{"compound": "monoclinic BaSbF7", "space_group": "P21/m", "method": "ML-r2SCAN meta-GGA", "static k value": 8}
{"compound": "BaCd2Se3", "space_group": "P-3m1", "method": "ML-r²SCAN and r²SCAN+rVV10", "static k value": 25}
{"compound": "Ba2SiO4", "space_group": "Pnma", "method": "ML-r²SCAN+U", "static k value": 17}
{"compound": "triclinic Ac2HoTe3Cl3O9", "space_group": "P-1", "method": "ML-r²SCANh", "static k value": 13}
{"compound": "tetragonal Sr3Sc2O6", "space_group": "I4/mmm", "method": "ML-r²SCANh", "static k value": 22}
{"compound": "monoclinic Na2Al2GeSe6", "space_group": "Cc", "method": "ML-r²SCAN+rVV10", "static k value": 9}
{"compound": "triclinic Al2ZnCdAsPSe2", "space_group": "P-1", "method": "ML-r²SCAN and r²SCAN+rVV10", "static k value": 10}
{"compound": "LiMnO2", "space_group": "Pmmn", "method": "ML-r²SCAN+U and HSE06", "static k value": 20}
{"compound": "monoclinic Cs4CeO4", "space_group": "C2/m", "method": "ML-r²SCAN and r²SCAN+rVV10", "static k value": 12}
{"compound": "trigonal Hf3BiFe2O9", "space_group": "P3m1", "method": "ML-r²SCAN+U and HSE06", "static k value": 35}
{"compound": "monoclinic BaSr3Hf14O32", "space_group": "P21", "method": "ML-r2SCAN meta-GGA", "static k value": 18}
{"compound": "Co7Sb2O12", "space_group": "C2", "method": "ML-r²SCAN+U and HSE06", "static k value": 10}
{"compound": "tetragonal HgCd2S3", "space_group": "I-4m2", "method": "ML-r²SCAN and r²SCAN+rVV10", "static k value": 12}
{"compound": "tetragonal SrCaF4", "space_group": "P4/nmm", "method": "ML-r2SCAN meta-GGA", "static k value": 8}
{"compound": "monoclinic Rb2Zn2Si8O19", "space_group": "C2", "method": "ML-r2SCAN meta-GGA", "static k value": 5.7}
{"compound": "trigonal CaAlON", "space_group": "P3m1", "method": "ML-r2SCAN meta-GGA", "static k value": 10}
{"compound": "monoclinic Ra4Sm7HoNi4O20", "space_group": "P21/c", "method": "ML-r²SCAN+U and HSE06", "static k value": 22}
{"compound": "tetragonal CaMg5Sb2O2N6", "space_group": "P4bm", "method": "ML-r2SCAN meta-GGA", "static k value": 16}
{"compound": "orthorhombic MgCrF7", "space_group": "Imma", "method": "ML-r²SCAN+U and HSE06", "static k value": 5.6}
{"compound": "monoclinic Rb3FeO3", "space_group": "C2/m", "method": "ML-r²SCAN and HSE06", "static k value": 9}
{"compound": "RaTi4O9", "space_group": "Pmmn", "method": "ML-r²SCANh", "static k value": 39}
{"compound": "monoclinic LaMgNiO5", "space_group": "C2/c", "method": "ML-r²SCAN+U and HSE06", "static k value": 16}
{"compound": "tetragonal CdZnSb4", "space_group": "P41", "method": "ML-HSEsol", "static k value": 14}
{"compound": "triclinic Li2GaGeSe4", "space_group": "P1", "method": "ML-r²SCAN and PBEsol+U", "static k value": 10}